Estimated by a model fitted to DFT

Within ML-HSE06, the H interstitial immediately neighbouring the Mg_Ga substitutional defect in wurtzite GaN (space group P63mc) is found to have a binding energy (attraction positive) for Mg_Ga(-1) + H_i(+1) → Mg_Ga–H_i(0) of 1.12 eV.
Within estimated HSE06, a nearest-neighbor pair of lutetium in place of one cerium atom and a Cd_Ce substitution in cubic CeO2 is found to have a binding energy for E_F pinned at mid-gap of 0.01 eV.
The Si_Hf substitutional defect paired with C substituting for Hf at nearest-neighbour distance in polar orthorhombic HfO2 was studied in ML-predicted HSE06, where its charge-conserving binding energy for C_Hf(+1) + Si_Hf(0) → C_Hf–Si_Hf(+1) equals 1.33 eV.
Within ML-HSE06, substitutional N on the O sublattice paired with an extra, interstitial Fe atom in rutile SnO2 is found to have a binding energy (Fermi level at the conduction band's bottom) of 0.88 eV.
Within estimated HSE06, I on O's site next to Mg on Cu's site in cuprite Cu2O is found to have a fixed-charge binding energy (q = +2) of -0.22 eV.
Within estimated HSE06, Bi occupying one Si site as a nearest neighbour of a single Sc atom replacing Si in 4H-SiC is found to have a pair binding energy (Bi_Si(+1) + Sc_Si(0) → Bi_Si–Sc_Si(+1)) of 0.1 eV.
Within estimated HSE06, a nearest-neighbor pair of an O_i interstitial and a Pt_C substitution in diamond is found to have a charge-neutral pair binding energy of 2.52 eV.
Within surrogate HSE06, the Mg_Zn-Y_Zn complex in sphalerite ZnTe is found to have a binding energy (positive if they attract) (Mg_Zn(0) + Y_Zn(-1) → Mg_Zn–Y_Zn(-1)) of 0.06 eV.
A complex of B replacing a Ge atom and a Na_i interstitial in diamond-cubic Ge (space group Fd-3m) was studied in ML-estimated HSE06, where its E_B (neutral) equals 1.01 eV.
A Na_i interstitial paired with a Na atom at an interstitial site in silicon was studied in ML-HSE06, where its neutral-state association energy equals -0.03 eV.
Be on the Ga site paired with substitutional P on the O sublattice in crystalline InGaZnO4, with Ga and Zn ordered in rows was studied in ML-predicted HSE06, where its binding energy for E_F pinned at mid-gap equals 2.57 eV.
In on the O sublattice next to one Na atom in an interstitial position in bixbyite In2O3 was studied in ML-estimated HSE06, where its binding energy (positive if they attract) (In_O(+5) + Na_i(+1) → In_O–Na_i(+6)) equals -1.24 eV.
Cl on O's site next to Si on Ti's site in rutile TiO2 (space group P42/mnm) was studied in ML-predicted HSE06, where its binding energy with the Fermi level at the host's own trapped hole's level equals 0.38 eV.
Nb occupying one W site with a single As atom replacing W as its nearest neighbour in bulk 2H-WSe2 was studied in ML-predicted HSE06, where its binding energy (positive if they attract) (As_W(0) + Nb_W(-1) → As_W–Nb_W(-1)) equals -0.03 eV.
The As_N-As_N pair in wurtzite AlN was studied in ML-estimated HSE06, where its association energy for As_N(0) + As_N(+1) → As_N–As_N(+1) equals 0.76 eV.
Within ML-predicted HSE06, fluorine substituting for oxygen paired with an extra, interstitial oxygen atom in α-quartz SiO2 is found to have an energy lowering upon pairing, F_O(+1) + O_i(-2) → F_O–O_i(-1) of 5.5 eV.
Ga substituting for Al in the first coordination shell of P at a site normally held by Al in θ-Al2O3 was studied in ML-predicted HSE06, where its binding energy associated with Ga_Al(0) + P_Al(0) → Ga_Al–P_Al(0) equals 0.07 eV.
Al on Zn's site next to interstitial K in wurtzite ZnO was studied in ML-estimated HSE06, where its pair binding energy (Al_Zn(+1) + K_i(+1) → Al_Zn–K_i(+2)) equals -0.52 eV.
A complex of Si substituting for Ga and Si substituting for O in β-Ga2O3 (space group C2/m) was studied in estimated HSE06, where its binding energy of the neutral pair equals 1.33 eV.
The Ga_Mo-Ti_Mo pair in bulk 2H-MoS2 was studied in ML-estimated HSE06, where its binding energy associated with Ga_Mo(-2) + Ti_Mo(-1) → Ga_Mo–Ti_Mo(-3) equals -0.41 eV.
Within ML-estimated HSE06, a Be_i interstitial beside a boron atom occupying an aluminum site in rhombohedral LaAlO3 is found to have a binding energy (positive if they attract) (Fermi level at the valence band's top) of 0.24 eV.
Within ML-HSE06, a nearest-neighbor pair of interstitial Cu and Ti on the Y site in C-type Y2O3 is found to have an energy lowering upon pairing, Ti_Y(0) + Cu_i(0) → Ti_Y–Cu_i(0) of 1.07 eV.
The nearest-neighbour configuration of substitutional Ga on the O site and a single F interstitial in rutile GeO2 was studied in estimated HSE06, where its charge-conserving binding energy for Ga_O(-1) + F_i(-1) → Ga_O–F_i(-2) equals 0.38 eV.
A complex of one H atom in an interstitial position and an interstitial Be atom at nearest-neighbour separation in monoclinic ZrO2 (space group P21/c) was studied in ML-estimated HSE06, where its fixed-charge binding energy for Be_i(0) + H_i(-1) → Be_i–H_i(-1) equals 0.41 eV.